Machine-learning estimates, not calculations

{"compound": "half-Heusler ZrCoBi (110) with a cubic CuCl (110) overlayer", "method": "ML-estimated r2SCAN+rVV10", "work of separation W_sep [J/m^2]": 1.3}
{"compound": "Pm-3m TbZn(110) on C2221 Y3TaO7(010)", "method": "ML-estimated r2SCAN+rVV10", "remark": "this method failed a lab check: work of separation", "work of separation W_sep [J/m^2]": 1.38}
{"compound": "Ia-3 Ho2O3(100) on Fm-3m BaS(100)", "method": "ML-estimated r2SCAN+rVV10", "work of separation W_sep [J/m^2]": 0.8}
{"compound": "tetragonal Mo5Si3 (110) with a cubic HoTl (100) overlayer", "method": "ML-estimated r2SCAN+rVV10", "work of separation W_sep [J/m^2]": 3.52}
{"compound": "I4/mcm Mo2B(001) on Pm-3n V3Sn(100)", "method": "ML-estimated r2SCAN+rVV10", "work of separation W_sep [J/m^2]": 4.88}
{"compound": "Fd-3m NdPt2(110) on Fm-3m KH(110)", "method": "ML-estimated r2SCAN+rVV10", "remark": "this method failed a lab check: work of separation", "work of separation W_sep [J/m^2]": 1.32}
{"compound": "rock-salt InTe (110) with a β′-NbRu (101) overlayer", "method": "ML-estimated r2SCAN+rVV10", "work of separation W_sep [J/m^2]": 2.35}
{"compound": "hexagonal WS2 (0001) with a hexagonal SrPd5 (10-10) overlayer", "method": "ML-estimated r2SCAN+rVV10", "remark": "this method failed a lab check: work of separation", "work of separation W_sep [J/m^2]": 1.11}
{"compound": "tetragonal AgLaOS (001) with a trigonal BaZnO2 (01-12) overlayer", "method": "ML-estimated r2SCAN+rVV10", "work of separation W_sep [J/m^2]": 0.97}
{"compound": "Fm-3m Th(100) on I41/a ZrGeO4(001)", "method": "ML-estimated r2SCAN+rVV10", "remark": "this method failed a lab check: work of separation", "work of separation W_sep [J/m^2]": 3.21}
{"compound": "tetragonal YB4 (100) with a cubic Ca (111) overlayer", "method": "ML-estimated r2SCAN+rVV10", "work of separation W_sep [J/m^2]": 2.34}
{"compound": "Fm-3m Yb(111) on Fm-3m PaN(111)", "method": "ML-estimated r2SCAN+rVV10", "work of separation W_sep [J/m^2]": 1.8}
{"compound": "tetragonal NiF2 (100) with a hexagonal WC (10-10) overlayer", "method": "ML-estimated r2SCAN+rVV10", "remark": "this method failed a lab check: work of separation", "work of separation W_sep [J/m^2]": 0.67}
{"compound": "α-Al (110) with a cubic RuAl (110) overlayer", "method": "ML-estimated r2SCAN+rVV10", "work of separation W_sep [J/m^2]": 3.71}
{"compound": "Immm Na2PtO2(001) on Pnma TlF3(010)", "method": "ML-estimated r2SCAN+rVV10", "work of separation W_sep [J/m^2]": 2.16}
{"compound": "P6/mmm YSi2(11-20) on F-43m ZnSe(111)A", "method": "ML-estimated r2SCAN+rVV10", "remark": "this method failed a lab check: work of separation", "work of separation W_sep [J/m^2]": 0.92}